# Neural-network predictions (not simulated directly)

La4Sb2N (space group I4/mmm) by ML-r2SCAN+rVV10 => resistivity × MFP along the best axis 17.6 ×10⁻¹⁶ Ω m²
Tl1 Y1 Zn1 (space group P63/mmc, #194) by ML-DFT (r2SCAN) => T_lum (film thickness 10 nm) 29.4 %
Ba1 I6 Ni1 V1 (space group P-31c, #163) by ML-r2SCAN+U => phonon free energy F_ph(100 K) 5.8 meV/atom
Al1 F2 Na5 O8 Ta2 (space group P-3, #147) by ML-DFT (r2SCAN) => average phonon frequency ⟨ω⟩ 329 cm⁻¹